These calculated values have been blurred a little, so none is exact

Calculations on the Ca_Al-La_Al complex in α-Al₂O₃ (R3̄c) with approximate hybrid DFT (HSE06) (remark: the host may rearrange around Ca_Al–La_Al(+1)) yield a (2+/+) thermodynamic transition level above the valence band edge of 0.26 eV.
With approximate DFT (r2SCAN), we obtain for diffusion of interstitial Ag in HfSiO₄ (I4₁/amd) (zircon-type, q = +1) an energy barrier for migration along [0 0 1] of 0.13 eV.
With approximate hybrid DFT (HSE06), we obtain for the F_O-V_O complex in ferroelectric orthorhombic HfO₂ an Eb ((F_O-V_O)³⁺ formed from F_O⁺ + V_O²⁺, positive means attraction) of -0.54 eV.
Calculations on the Cl_S-V_S complex in 2H-MoS₂ with approximate hybrid DFT (HSE06) yield an Eb ((Cl_S-V_S)⁻ formed from Cl_S⁰ + V_S⁻, positive means attraction) of 0.74 eV.
With approximate hybrid DFT (HSE06), we obtain for the Al_Si-Niᵢ complex in c-Si a (0/-) thermodynamic transition level above the valence band edge of 0.77 eV.
Calculations on the N_S defect in 2H-WS₂ (P6₃/mmc) with approximate hybrid DFT (HSE06) yield a (0/-) thermodynamic transition level above the valence band edge of -0.23 eV.
With approximate hybrid DFT (HSE06), we obtain for the Zr_La-V_La complex in hexagonal La₂O₃ (remark: the host may rearrange around Zr_La–v_La(0)) a (0/2-) thermodynamic transition level below the conduction band edge of 3.53 eV.
Calculations on F on O's site next to Nb on Ti's site in tetragonal SrTiO3 (I4/mcm) with approximate hybrid DFT (HSE06) (remark: sensitive to the host's soft mode; the perfect host can distort, which the reference lacks) yield an Eb (Fermi level at the host's own trapped hole's level, positive means attraction) of 0.1 eV.
With approximate hybrid DFT (HSE06), we obtain for In on Zn's site next to S on O's site in wurtzite ZnO (P63mc) an Eb (neutral defects, positive means attraction) of -0.31 eV.
With approximate hybrid DFT (HSE06), we obtain for the Cl_Te-P_Te complex in zinc blende ZnTe an Eb (neutral defects, positive means attraction) of 2.31 eV.
Calculations on the Cd_Ga-Cd_Ga complex in 3C-GaP with approximate hybrid DFT (HSE06) yield an Eb ((Cd_Ga-Cd_Ga)²⁻ formed from Cd_Ga⁻ + Cd_Ga⁻, positive means attraction) of -0.1 eV.
With approximate hybrid DFT (HSE06), we obtain for Be on Ga's site next to Li on Ga's site in beta-Ga2O3 (C2/m) an Eb ((Be_Ga-Li_Ga)³⁻ formed from Be_Ga⁻ + Li_Ga²⁻, positive means attraction) of -0.34 eV.
With approximate hybrid DFT (HSE06), we obtain for Cd on Ga's site next to P on N's site in wurtzite GaN (P63mc) (remark: Cd_Ga–P_N can rearrange into a lower defect) an Eb ((Cd_Ga-P_N)⁻ formed from Cd_Ga⁻ + P_N⁰, positive means attraction) of -0.35 eV.
Calculations on the Ge_Al-Nᵢ complex in wurtzite AlN (P6₃mc) with approximate hybrid DFT (HSE06) yield an Eb ((Ge_Al-Nᵢ)⁺ formed from Ge_Al⁺ + Nᵢ⁰, positive means attraction) of 0.07 eV.
Calculations on Ge on Si's site next to a vacancy of O in α-quartz SiO2 (P3221) with approximate hybrid DFT (HSE06) yield an Eb ((Ge_Si-V_O)⁻ formed from Ge_Si⁻ + V_O⁰, positive means attraction) of 1 eV.
Calculations on diffusion of interstitial Sb in YF₃ (Pnma) (orthorhombic, q = -1) with approximate DFT (r2SCAN) (remark: The r2SCAN search in 64 sites also met a path whose top is at only about 0.5 eV; The lowest form's or the saddle's largest moves, in the smaller cell and then in HSE06, add up to over 0.8 Å, so HSE06's value is less sure) yield a migration energy in the (0 1 0) plane of 0.78 eV.
Calculations on the Cd_In-Mg_In complex in cubic InP (F4̄3m) with approximate hybrid DFT (HSE06) (remark: the host may rearrange around Cd_In–Mg_In(0)) yield an Eb (neutral defects, positive means attraction) of 0.27 eV.
Calculations on the F_O-La_Zr complex in ordered Hf₀.₅Zr₀.₅O₂ (Pc) (compositionally ordered alloy) with approximate hybrid DFT (HSE06) yield a (+/0) thermodynamic transition level above the valence band edge of 1.13 eV.
Calculations on the Al_Si-Si_C complex in 4H-SiC with approximate hybrid DFT (HSE06) (remark: Al_Si–Si_C(+5) may not be converged; Al_Si–Si_C(+4) may not be converged) yield a (5+/4+) thermodynamic transition level above the valence band edge of 0.44 eV.
With approximate hybrid DFT (HSE06), we obtain for the N_O-Ta_Zr complex in monoclinic ZrO₂ (P2₁/c) an Eb ((N_O-Ta_Zr)³⁺ formed from N_O²⁺ + Ta_Zr⁺, positive means attraction) of -0.15 eV.
With approximate DFT (r2SCAN), we obtain for diffusion of interstitial Mg in TiO₂ (I4₁/amd) (anatase, q = +2) a migration barrier for 3D diffusion of 0.75 eV.
With approximate hybrid DFT (HSE06), we obtain for the In_Sn-Hᵢ complex in rutile SnO₂ (P4₂/mnm) an Eb ((In_Sn-Hᵢ)⁺ formed from In_Sn⁰ + Hᵢ⁺, positive means attraction) of 0.4 eV.
Calculations on N on O's site next to a vacancy of Al in rhombohedral LaAlO3 (R-3c) with approximate hybrid DFT (HSE06) yield a (+/3-) thermodynamic transition level below the conduction band edge of 2.64 eV.
Calculations on the Ag_Zn-V_S complex in sphalerite (ZnS) with approximate hybrid DFT (HSE06) yield an Eb ((Ag_Zn-V_S)⁻ formed from Ag_Zn⁻ + V_S⁰, positive means attraction) of 1.29 eV.